Surrogate-model predictions

ferroelectric orthorhombic HfO2(100)/TiS3(001) interface by ML-predicted r²SCAN+rVV10 => work of separation (WoS) 0.32 J m⁻²
Sr(111) on Ga-ended Ti2GaC(0001) (211 MAX structure) by ML-predicted r²SCAN+rVV10 (remark: this method has passed no lab check, and failed one on pairs that react) => interfacial cleavage energy 1.82 J m⁻²
RbF(100)/CaCN2(01-12) interface by ML-predicted r²SCAN+rVV10 => work of separation (WoS) 0.38 J m⁻²
I4/mmm Pt2Si(100) on Fdd2 Sr3As4(110) by ML-predicted r²SCAN+rVV10 (remark: this method failed a lab check: work of separation) => work of separation (WoS) 1.68 J m⁻²
Pt3Si(110)/NiSi2(110) interface by ML-predicted r²SCAN+rVV10 => work of separation (WoS) 3.12 J m⁻²
KF(100)/NaBr(100) interface by ML-predicted r²SCAN+rVV10 => work of separation (WoS) 0.24 J m⁻²
YH2(111)/In2Ge2O7(010) interface by ML-predicted r²SCAN+rVV10 (remark: this method failed a lab check: work of separation) => work of separation (WoS) 2.21 J m⁻²
ε-GaSe(0001)/ScCl3(0001) interface by ML-predicted r²SCAN+rVV10 => work of separation (WoS) 0.23 J m⁻²
FePt(001)/Sr3V2O8(01-12) interface by ML-predicted r²SCAN+rVV10 (remark: this method failed a lab check: work of separation) => work of separation (WoS) 1.02 J m⁻²
Sr(111) on CoSi2(110) by ML-predicted r²SCAN+rVV10 (remark: this method has passed no lab check, and failed one on pairs that react) => interfacial cleavage energy 2.11 J m⁻²
hexagonal MoS2(0001)/BaAu2P4(001) interface by ML-predicted r²SCAN+rVV10 => work of separation (WoS) 0.31 J m⁻²
MnGa(001)/CaF2(110) interface by ML-predicted r²SCAN+rVV10 (remark: this method failed a lab check: work of separation) => work of separation (WoS) 0.73 J m⁻²
WN(0001)/NbIr(100) interface by ML-predicted r²SCAN+rVV10 => work of separation (WoS) 6.03 J m⁻²
Fe(110) on Ca-terminated CaTiO3(010) by ML-predicted r²SCAN+rVV10 (remark: this method failed a lab check: a work of adhesion's change between two substrates) => interfacial cleavage energy 1.37 J m⁻²
Fm-3m NbC(100) on P-3m1 TiSe2(0001) by ML-predicted r²SCAN+rVV10 => work of separation (WoS) 1.02 J m⁻²
SiGe(110)/Si3Ge(112) [diamond structure (110)] interface by ML-predicted r²SCAN+rVV10 => work of separation (WoS) 3.35 J m⁻²
BaPd(010)/Dy(10-10) interface by ML-predicted r²SCAN+rVV10 => work of separation (WoS) 1.23 J m⁻²
BaF2(111)/Ba3MgNb2O9(0001) interface by ML-predicted r²SCAN+rVV10 => work of separation (WoS) 0.8 J m⁻²
MnPd(110)/HgF2(110) interface by ML-predicted r²SCAN+rVV10 (remark: this method failed a lab check: work of separation) => work of separation (WoS) 2.55 J m⁻²
P63/mmc Ta2GaC(0001) on P42/mnm MgSb2O6(101) by ML-predicted r²SCAN+rVV10 (remark: this method failed a lab check: work of separation) => work of separation (WoS) 3.58 J m⁻²
V2C(110)/CuAlS2(110) interface by ML-predicted r²SCAN+rVV10 (remark: this method failed a lab check: work of separation) => work of separation (WoS) 2.8 J m⁻²
BaGeF6(10-10)/MgSiN2(010) interface by ML-predicted r²SCAN+rVV10 => work of separation (WoS) 0.78 J m⁻²
RbH(110)/Cu2HgSiTe4(001) interface by ML-predicted r²SCAN+rVV10 => work of separation (WoS) 0.89 J m⁻²
Pb(110)/TaSb2(20-1) interface by ML-predicted r²SCAN+rVV10 => work of separation (WoS) 1.15 J m⁻²